Surrogate-model predictions

## monoclinic Nb2Se(001) on scheelite-type CaZnF4(101)
ML-estimated r2SCAN+rVV10 results
remark: this method failed a lab check: work of separation
work of separation W_sep: 0.75 J/m²

## perovskite GdScO3(110) on orthorhombic Si2N2O(100)
ML-estimated r2SCAN+rVV10 results
work of separation W_sep: 2.86 J/m²

## Pm-3m Ti3AlN(100) on Cmcm CrB(111)
ML-estimated r2SCAN+rVV10 results
work of separation W_sep: 3.91 J/m²

## Pm-3m LaZn(110) on P63/mmc MnTe(10-12)
ML-estimated r2SCAN+rVV10 results
remark: this method failed a lab check: work of separation
work of separation W_sep: 1.36 J/m²

## hexagonal Ti2AlC(0001) on α-Ga(001)
ML-estimated r2SCAN+rVV10 results
work of separation W_sep: 3.71 J/m²

## hexagonal TaB2(10-11) on hexagonal Pt2B(10-10)
ML-estimated r2SCAN+rVV10 results
work of separation W_sep: 3.11 J/m²

## cubic ScAl3(110) on cubic SrCl2(111)
ML-estimated r2SCAN+rVV10 results
remark: this method failed a lab check: work of separation
work of separation W_sep: 0.4 J/m²

## Pm-3m FeCo(110) on P63/mcm Hf5Ge3(10-10)
ML-estimated r2SCAN+rVV10 results
work of separation W_sep: 4.4 J/m²

## Be(0001)/Ni2Si(100) (Co2Si type)
ML-estimated r2SCAN+rVV10 results
remark: this method has passed no lab check, and failed one on pairs that react
work of separation W_sep: 3.19 J/m²

## cubic Ir(100) on orthorhombic Y4C5(010)
ML-estimated r2SCAN+rVV10 results
work of separation W_sep: 4.47 J/m²

## hexagonal FeSn(20-21) on HfO2(010) [Pbca]
ML-estimated r2SCAN+rVV10 results
remark: this method failed a lab check: work of separation
work of separation W_sep: 0.98 J/m²

## cubic NiAl(111) on AlB2-type ThNi2(0001)
ML-estimated r2SCAN+rVV10 results
work of separation W_sep: 4.74 J/m²

## orthorhombic Rh2S3(100) on cubic BaSnO3(110)
ML-estimated r2SCAN+rVV10 results
work of separation W_sep: 1.29 J/m²

## CsCl-type YbPd(110) on CsCl-type SmRh(111)
ML-estimated r2SCAN+rVV10 results
work of separation W_sep: 2.43 J/m²

## hexagonal Co(10-10) on hexagonal TaB2(0001)
ML-estimated r2SCAN+rVV10 results
work of separation W_sep: 4.97 J/m²

## wurtz-stannite Cu2CdSiSe4(010) on hexagonal SrAgP(0001)
ML-estimated r2SCAN+rVV10 results
work of separation W_sep: 0.73 J/m²

## cubic CoSi2(110) on orthorhombic Sr2PdO3(001)
ML-estimated r2SCAN+rVV10 results
remark: this method failed a lab check: work of separation
work of separation W_sep: 0.77 J/m²

## P4/nmm NaMgAs(001) on Pmna PdP2O6(010)
ML-estimated r2SCAN+rVV10 results
work of separation W_sep: 0.96 J/m²

## orthorhombic Ir2Si(010) on tetragonal FePt(100)
ML-estimated r2SCAN+rVV10 results
work of separation W_sep: 4.47 J/m²

## Pnma HfSi(001) on P4/mmm TiAl(110)
ML-estimated r2SCAN+rVV10 results
work of separation W_sep: 2.64 J/m²

## P-62m Pd2Si(11-21) on Fm-3m Pt(111)
ML-estimated r2SCAN+rVV10 results
work of separation W_sep: 3.9 J/m²

## P63/mmc Tm(0001) on P63/mcm Zr5Si3(10-11)
ML-estimated r2SCAN+rVV10 results
work of separation W_sep: 2.86 J/m²

## cubic CdTe(111)B on hexagonal MoS2(0001)
ML-estimated r2SCAN+rVV10 results
work of separation W_sep: 0.26 J/m²

## C2/m CuAl(001) on R-3m Sb(0001)
ML-estimated r2SCAN+rVV10 results
work of separation W_sep: 1.18 J/m²

## monoclinic ZnAs2(100) on rhombohedral NaInSe2(01-12)
ML-estimated r2SCAN+rVV10 results
work of separation W_sep: 0.51 J/m²

## hexagonal BaAg5(0001) on cubic BaNbO3(111)
ML-estimated r2SCAN+rVV10 results
work of separation W_sep: 1.99 J/m²

## monoclinic NbAs2(10-1) on hexagonal Tc(10-10)
ML-estimated r2SCAN+rVV10 results
work of separation W_sep: 3.22 J/m²

## bcc Ta(110) on rutile CoF2(100)
ML-estimated r2SCAN+rVV10 results
remark: this method failed a lab check: work of separation
work of separation W_sep: 2.75 J/m²

## rhombohedral RbTmO2(0001) on rhombohedral CaPtF6(01-12)
ML-estimated r2SCAN+rVV10 results
work of separation W_sep: 0.92 J/m²

## Fd-3m YPt2(110) on F-43m ScAuSn(110)
ML-estimated r2SCAN+rVV10 results
remark: this method failed a lab check: work of separation
work of separation W_sep: 2.47 J/m²

## Fd-3m Ti2C(100) on I-42m Cu2CdSiTe4(001)
ML-estimated r2SCAN+rVV10 results
remark: this method failed a lab check: work of separation
work of separation W_sep: 1.77 J/m²

## cubic BeSe(111)A on trigonal InSiTe3(0001)
ML-estimated r2SCAN+rVV10 results
work of separation W_sep: 0.37 J/m²